These calculated values have been blurred a little, so none is exact.

The approximate hybrid DFT (HSE06) result for the metastable (0/1-) thermodynamic transition level below the conduction band edge of a defect pair of sulfur substituting for oxygen and zinc substituting for gallium in β-Ga₂O₃ (C2/m) is about 2.28 eV.
In the case of P_Si at the a-Ti₀.₅₀(Si,Ge)0.50/Si₀.₅Ge₀.₅ contact (sample 9, plane 1, site 1, neighbors: 1 Ti, 2 Ge, 2 Si), the change in electron Schottky barrier height from approximate r²SCAN (Ansatz, on VASP's structure) is -0.1 eV.
In the approximate hybrid DFT (HSE06) description of a defect pair of tantalum substituting for hafnium and a hydrogen interstitial defect in baddeleyite-type HfO₂, the (0/1-) thermodynamic transition level below the conduction band edge is 0.65 eV.
When a defect pair of a substitutional gold dopant and a fluorine interstitial defect in Si is treated with approximate hybrid DFT (HSE06), the (2+/1+) thermodynamic transition level above the valence band edge is about 0.4 eV.
Approximate DFT (r2SCAN) diffusional activation energy for the indium–vacancy pair moving on the tantalum sublattice in Ta (Im-3m, bcc): 3.76 eV.
Property: minimum energy found with respect to the nearest pair for charge -2 and defect–defect distance 4.02 Å; system: a defect pair of carbon substituting for oxygen and tin substituting for hafnium in monoclinic HfO₂; approximate DFT (r2SCAN) value: about 0.89 eV.
Going by approximate DFT (r2SCAN), the energy of segregation from the germanium interior to the interface for interstitial F at the Ge/Si(110) interface (sheet concentration of 0.8×10¹⁴ atoms/cm²) should be 0.13 eV.
Approximate r²SCAN+rVV10 with HSE06 band edges | P63/mmc BaNiO3(10-10) on Pnma LaCrO3(110) | valence band offset of BaNiO₃ with respect to LaCrO₃ | about -1.1 eV
For a system consisting of the calcium iodide/CH vdW heterojunction, the approximate r²SCAN+rVV10 with HSE06 band edges conduction band offset of CaI₂ with respect to CH is about -1.42 eV.
We consider the a-Ti₀.₅₀Si₀.₅₀/Si contact with Si-site P in the film (wide sample #9, site #1, neighbors 2 × Ti, 2 × Si), for which the approximate HSE06 with spin–orbit coupling ΔE_seg (bulk reference) is about -1.02 eV.
For In0.375Ga0.625As/In0.8125Ga0.1875As on InP(110), the approximate HSE06 with spin–orbit coupling valence band offset of In₀.₃₇₅Ga₀.₆₂₅As with respect to In₀.₈₁₂₅Ga₀.₁₈₇₅As is about 0.0 eV.
